Ca2TeS (space group I-42d) by ML-r2SCAN+rVV10 shifted to the HSE06 gap => optical birefringence (λ → ∞) 0.0203
C12H16ClBF4P4O2 (space group P-4) by ML-r2SCAN+rVV10 shifted to the HSE06 gap => optical birefringence (λ → ∞) 0.0259
Li2ScInS4 (space group I-4) by ML-r2SCAN shifted to the HSE06 gap => optical birefringence (λ → ∞) 0.0210
Ba8As3PBr4 (space group R-3m) by ML-r2SCAN+rVV10 shifted to the HSE06 gap => optical birefringence (λ → ∞) 0.0232
U3Cu8Mo4S12 (space group C2) by ML-r2SCAN shifted to the HSE06 gap => optical birefringence (λ → ∞) 0.208
NaYBr4 (space group C2/c) by ML-r2SCAN+rVV10 shifted to the HSE06 gap => optical birefringence (λ → ∞) 0.036
anti-PbCl2-type dirubidium sulfide by ML-r2SCAN+rVV10 shifted to the HSE06 gap => optical birefringence (λ → ∞) 0.0178
TlBr2Cl (space group Pnna) by ML-r2SCAN+rVV10 shifted to the HSE06 gap => optical birefringence (λ → ∞) 0.100
KMn4Cl9 (space group I4_1/a) by ML-r2SCAN+U+rVV10 shifted to the HSE06 gap => optical birefringence (λ → ∞) 0.0070
C5H5N6NaO (space group P2_1/c) by ML-r2SCAN+rVV10 shifted to the HSE06 gap => optical birefringence (λ → ∞) 0.34
KYbMg2Nb2GeO10 (space group Pnma) by ML-r2SCAN shifted to the HSE06 gap => optical birefringence (λ → ∞) 0.090
PbSn(AsO4)2 (space group C2/m) by ML-r2SCAN shifted to the HSE06 gap => optical birefringence (λ → ∞) 0.055
Ti3V2Sb(AsO4)6 (space group R3) by ML-r2SCAN+U shifted to the HSE06 gap => optical birefringence (λ → ∞) 0.101
Bi15ScV16O64 (space group I-4m2) by ML-r2SCAN shifted to the HSE06 gap => optical birefringence (λ → ∞) 0.059
ordered Cs1.5K0.5NaBi (space group P3m1) by ML-r2SCAN+rVV10 shifted to the HSE06 gap => optical birefringence (λ → ∞) 0.100
Rb3Bi5Cu2S10 (space group Pnnm) by ML-r2SCAN shifted to the HSE06 gap + spin-orbit coupling => optical birefringence (λ → ∞) 0.258